Surrogate-model predictions

compound  symmetry  system  functional  result
ZrO2  P21/c  mobile interstitial Co with charge +3, monoclinic  estimated r2SCAN  migration barrier 3.37 eV
GaP  F-43m  Mn migration by the interstitial mechanism, zinc-blende, charge 0  ML-estimated r2SCAN  migration barrier 0.52 eV
Al2O3  C2/m  Sc migration by the interstitial mechanism, θ-phase, charge +1  ML-r2SCAN  energy barrier for diffusion (excluding formation) 1.11 eV
HfO2  Pca21  Mn_int, q = +1, polar orthorhombic  ML-r2SCAN  energy barrier for diffusion (excluding formation) 2.38 eV
3C-SiC  -  La_Si + V_Si complex in the -1 charge state  ML-predicted r2SCAN  migration energy 4.58 eV
GaAs  F-43m  interstitially diffusing Pd in charge state +2, zinc-blende  ML-estimated r2SCAN  migration barrier 0.66 eV
BeO  P63mc  Pt migration by the interstitial mechanism, wurtzite, charge +1  ML-HSE06  activation energy for migration 1.2 eV
AlAs  F-43m  F migration by the vacancy mechanism, zinc-blende, on As's site, paired with a vacancy of As, charge +3  ML-predicted r2SCAN  migration enthalpy 2.26 eV
GeO2  P42/mnm  interstitial Nb diffusion, rutile, charge +5  estimated r2SCAN  migration barrier 1.54 eV
ZrSiO4  I41/amd  interstitial Ta atoms [+5], zircon-type  ML-estimated r2SCAN  hopping barrier for long-range diffusion 1.05 eV
ZnO  P63mc  +1 state of In atom at an interstitial site, wurtzite  estimated r2SCAN  migration barrier 0.92 eV
zinc-blende BAs  -  Br_i [+1]  ML-predicted r2SCAN  rate-limiting migration barrier 1.82 eV